# Predictions of a model fitted to DFT (not first-principles results)

ML-r2SCAN meta-GGA run on monoclinic AgCd2AlS4 [No. 3] finished: cohesive energy = 3.40 eV/atom
ML-r²SCAN+rVV10 shifted to the HSE06 gap run on orthorhombic Cs3ScBi2 [No. 72] finished: onset of direct absorption at 10 per μm = 1.83 eV
ML-r2SCAN meta-GGA run on tetragonal TiVCu4Al2 [No. 123] finished: highest plasma frequency = 3.16 eV
ML-r²SCAN+rVV10 run on cubic La3NI3 [No. 214] finished: volume = 31.3 Å³/atom
ML-r2SCAN meta-GGA run on monoclinic BaRu2Ga2C [No. 12] finished: interband ε2 (2 eV) = 15.0
ML-r²SCAN with HSE06's shift run on amorphous Si50La20Zr17Ge13 oxide (remark: a learned potential made the glass; this method failed a lab check) finished: refractive index at 633 nm = 1.746
ML-r2SCAN meta-GGA run on B3AsSe3 [Pmn21] finished: largest shear thickness coupling k2 = 1.2 %
ML-r2SCAN meta-GGA run on Li4Sr4Sb3As [P63/mmc] finished: highest longitudinal phonon frequency at gamma = 390 cm-1
ML-r2SCAN meta-GGA run on monoclinic Rh4AgAu3 [No. 6] finished: highest plasma frequency = 4.46 eV
ML-r²SCAN with HSE06 band edges run on ZrH contact to GaN(000-1) (remark: this method failed a lab check) finished: hole barrier = 2.69 eV
ML-r²SCAN with HSE06 band edges run on MgIn contact to 6H-SiC(000-1) (remark: this method failed a lab check) finished: hole barrier = 0.89 eV
ML-r2SCAN meta-GGA run on tetragonal MnCo2Zn6 [No. 111] (remark: probably metallic, and in good metals electrons carry most of the heat) finished: minimum lattice thermal conductivity = 0.99 W/(m K)
ML-r²SCAN + spin-orbit coupling run on tetragonal Ba8Sb5Br [No. 82] finished: conduction spin splitting = 0.0 meV
ML-r2SCAN meta-GGA run on Nb4Sn3Ge3Rh2 [P63/mmc] finished: interband ε2 (5 eV) = 13.4
ML-r2SCAN meta-GGA run on cubic Ta8VCuRu6 [No. 218] finished: longitudinal sound speed = 5.11 km/s
ML-r2SCAN meta-GGA run on rhombohedral Sc4CuBRh2 [No. 166] finished: interband ε2 (2 eV) = 9.0
ML-r2SCAN meta-GGA run on Hf2RhGe [P21/m] finished: Young's modulus = 154 GPa
ML-r2SCAN meta-GGA run on tetragonal HfNb4Ga3 [No. 140] finished: reflectance (650 nm) = 53.0 %
ML-r2SCAN meta-GGA run on Sc2Ir5GeB2 [P4/mbm] finished: lowest plasmon = 20.3 eV
ML-r2SCAN meta-GGA run on cubic CsKSb4N2O12 [No. 205] finished: volume = 15.3 Å³/atom
ML-r2SCAN meta-GGA run on rhombohedral GdNi2SnN [No. 166] finished: reflectance (633 nm) = 48.4 %
ML-r²SCAN shifted to the HSE06 gap run on monoclinic BiAuSnO5 [No. 15] finished: predicted onset above band gap = 0.288 eV
ML-r2SCAN meta-GGA run on Sc4ZnInBi2Pd12 [R3m] finished: bulk over shear modulus = 3.66
ML-r2SCAN meta-GGA run on trigonal Hf10Ge6N [No. 162] finished: unscreened plasma energy of free electrons = 2.65 eV